Provenance: each value below was estimated by a machine-learned model emulating the named method, and none was calculated or measured. Some random noise has been added.

The ML-predicted HSE06 hybrid DFT result for the binding energy (positive if they attract) (between neutral defects) of a vacancy of O next to Na on Hf's site in HfSiO4 (I41/amd) is 8.0 eV.
The ML-predicted HSE06 hybrid DFT prediction for the complex binding energy for neutral defects (positive means attraction) of Pt_i–N_i in theta-aluminum(III) oxide is 4.70 eV.
With the ML-predicted HSE06 hybrid DFT functional, the pair binding energy for neutral defects (> 0 is attractive) for a substitutional Sb impurity at the Se site complexed with a substitutional F impurity at the Se site in ZnSe works out to 2.2 eV.
At the ML-predicted HSE06 hybrid DFT level, the binding energy (positive if they attract) (between neutral defects) for Ag on N's site next to Bi on Si's site in Si2N2O (Cmc21) is about 6.7 eV.
If ML-predicted HSE06 hybrid DFT is used for the (Zr_Ga + Sc_i) complex in wurtzite gallium nitride, the resulting E_bind (> 0 is attractive) for neutral pair from neutral constituents is -0.1 eV.
With exchange and correlation described by ML-predicted HSE06 hybrid DFT, the binding energy (positive if they attract) (between neutral defects) for F on C's site next to interstitial Cr in 4H-SiC (P63mc) is about 3.13 eV.
Turning to the C interstitial next to an As-for-O substitution (C_i–As_O) in cuprite Cu2O, the ML-predicted HSE06 hybrid DFT binding energy (positive if they attract) (between neutral defects) amounts to 0.70 eV.
The ML-predicted HSE06 hybrid DFT result for the E_bind for neutral pair from neutral constituents (energy released on pairing) of Ba substituting for Al next to a C interstitial in rhombohedral LAO is about 1.8 eV.
Estimated binding energy (neutral defects, positive means attraction) for the Mo_i-Cr_Ca complex in CaF2 (Fm-3m) (ML-predicted HSE06 hybrid DFT): 4.4 eV.
